Task: estimate the ML model of a dielectric-dependent hybrid + SOC result for LaScO3/PbSnO3 on Sr0.5Ca0.5Zr0.75Ti0.25O3(001) (remark: this method failed a lab check).
Answer: hole barrier from the first layer into the second -0.6 eV

Task: estimate the ML model of a dielectric-dependent hybrid + SOC result for a β-Al0.5Ga1.5O3/β-Al1.25In0.5Ga0.25O3 heterostructure (substrate: β-AlGaO3(001)) (remark: this method failed a lab check).
Answer: hole barrier from the first layer into the second 0.0 eV

Q: What does an ML model of a dielectric-dependent hybrid + SOC give for a LaGa0.75In0.25O3/YLuO3 heterostructure (substrate: LaScO3(001)) (remark: this method failed a lab check)?
A: The hole barrier from the first layer into the second is -0.4 eV.

Q: What does an ML model of a dielectric-dependent hybrid + SOC give for a bismuth indate/calcium stannate heterostructure (substrate: LSAT(001)) (remark: this method failed a lab check)?
A: The hole barrier from the first layer into the second is 1.7 eV.

Q: What does an ML model of a dielectric-dependent hybrid + SOC give for a β-Al0.25In0.5Ga1.25O3/β-Al1.5In0.5O3 heterostructure (substrate: β-Al0.5In0.5GaO3(001)) (remark: this method failed a lab check)?
A: The hole barrier from the first layer into the second is 0.4 eV.

Q: What does an ML model of a dielectric-dependent hybrid + SOC give for a BaSn0.25Ti0.75O3/strontium stannate heterostructure (substrate: Ba0.5Pb0.5TiO3(001)) (remark: this method failed a lab check)?
A: The hole barrier from the first layer into the second is 0.7 eV.

Task: estimate the ML model of a dielectric-dependent hybrid + SOC result for a lead hafnate/K0.5Ag0.5NbO3 heterostructure (substrate: PbTiO3(001)) (remark: this method failed a lab check).
Answer: hole barrier from the first layer into the second 0.5 eV

Q: What does an ML model of a dielectric-dependent hybrid + SOC give for a β-In0.5Ga1.5O3/β-Al1.5In0.5O3 heterostructure (substrate: β-Al0.5Ga1.5O3(010)) (remark: this method failed a lab check)?
A: The hole barrier from the first layer into the second is 0.3 eV.

Q: What does an ML model of a dielectric-dependent hybrid + SOC give for a β-Al1.25Ga0.75O3/β-Al1.25In0.25Ga0.5O3 heterostructure (substrate: β-Ga2O3(001)) (remark: this method failed a lab check)?
A: The hole barrier from the first layer into the second is 0.0 eV.

Task: estimate the ML model of a dielectric-dependent hybrid + SOC result for a lead titanate/Ba0.5Pb0.5SnO3 heterostructure (substrate: LaInO3(001)) (remark: this method failed a lab check).
Answer: hole barrier from the first layer into the second 1.0 eV

Task: estimate the ML model of a dielectric-dependent hybrid + SOC result for a potassium metaantimonate/Ba0.5Pb0.5TiO3 heterostructure (substrate: SrTiO3(001)) (remark: this method failed a lab check).
Answer: hole barrier from the first layer into the second -1.4 eV

Q: What does an ML model of a dielectric-dependent hybrid + SOC give for a Sr0.5Pb0.5Zr0.25Hf0.75O3/CaZr0.75Hf0.25O3 heterostructure (substrate: PbHf0.5Ti0.5O3(001)) (remark: this method failed a lab check)?
A: The hole barrier from the first layer into the second is 1.2 eV.

Task: estimate the ML model of a dielectric-dependent hybrid + SOC result for a β-Al0.25Ga1.75O3/β-Al1.25In0.25Ga0.5O3 heterostructure (substrate: β-Al0.5In0.25Ga1.25O3(010)) (remark: this method failed a lab check).
Answer: hole barrier from the first layer into the second 0.2 eV

Task: estimate the ML model of a dielectric-dependent hybrid + SOC result for a sodium antimonate/K0.5Na0.5SbO3 heterostructure (substrate: SrHf0.25Ti0.75O3(001)) (remark: this method failed a lab check).
Answer: hole barrier from the first layer into the second -0.2 eV

Task: estimate the ML model of a dielectric-dependent hybrid + SOC result for La0.5Y0.5ScO3/Ba0.5Sr0.5TiO3 on Ba0.5Sr0.5TiO3(001) (remark: this method failed a lab check).
Answer: hole barrier from the first layer into the second -0.3 eV

Q: What does an ML model of a dielectric-dependent hybrid + SOC give for a β-Al0.75In0.25GaO3/β-Al1.5In0.25Ga0.25O3 heterostructure (substrate: β-Al0.75Ga1.25O3(010)) (remark: this method failed a lab check)?
A: The hole barrier from the first layer into the second is 0.2 eV.

Q: What does an ML model of a dielectric-dependent hybrid + SOC give for a β-Al0.75Ga1.25O3/β-Al0.5In0.5GaO3 heterostructure (substrate: β-Al1.5In0.5O3(−201)) (remark: this method failed a lab check)?
A: The hole barrier from the first layer into the second is -0.5 eV.

Task: estimate the ML model of a dielectric-dependent hybrid + SOC result for a lanthanum scandate/lead titanate heterostructure (substrate: SrSnO3(001)) (remark: this method failed a lab check).
Answer: hole barrier from the first layer into the second -1.1 eV

Q: What does an ML model of a dielectric-dependent hybrid + SOC give for KTa0.75Nb0.25O3/LaLuO3 on Ba0.5Sr0.5ZrO3(001) (remark: this method failed a lab check)?
A: The hole barrier from the first layer into the second is 0.0 eV.

Task: estimate the ML model of a dielectric-dependent hybrid + SOC result for a calcium titanate/yttrium orthoaluminate heterostructure (substrate: PbTi0.5Ge0.5O3(001)) (remark: this method failed a lab check).
Answer: hole barrier from the first layer into the second 0.3 eV

Q: What does an ML model of a dielectric-dependent hybrid + SOC give for a β-Al0.5In0.5GaO3/β-Al0.5In0.25Ga1.25O3 heterostructure (substrate: β-Al1.25Ga0.75O3(010)) (remark: this method failed a lab check)?
A: The hole barrier from the first layer into the second is 0.1 eV.

Q: What does an ML model of a dielectric-dependent hybrid + SOC give for a KTa0.25Nb0.75O3/YIn0.5Lu0.5O3 heterostructure (substrate: SrHf0.5Ti0.5O3(001)) (remark: this method failed a lab check)?
A: The hole barrier from the first layer into the second is -0.1 eV.

Task: estimate the ML model of a dielectric-dependent hybrid + SOC result for a calcium zirconate/lead titanate heterostructure (substrate: Ba0.5Pb0.5SnO3(001)) (remark: this method failed a lab check).
Answer: hole barrier from the first layer into the second -1.5 eV

Task: estimate the ML model of a dielectric-dependent hybrid + SOC result for a BiGa0.75Sc0.25O3/Sr0.5Ca0.5TiO3 heterostructure (substrate: NdGaO3(001)) (remark: this method failed a lab check).
Answer: hole barrier from the first layer into the second 0.9 eV